ML-r2SCAN predicts that PtPd3Mn2 (space group P3m1, trigonal) has a ΔEf of -0.43 eV/atom.

ML-r2SCAN gives AlInF6 (space group P-31c, trigonal) a ΔEf of -3.32 eV/atom.

ML-r²SCAN+rVV10 gives SrY2HfTe6 (space group C2/m) a ΔEf of -1.51 eV/atom.

ML-HSE06+D3 gives ScIn(NH2)Se2Br (space group P21/m) a ΔEf of -1.01 eV/atom.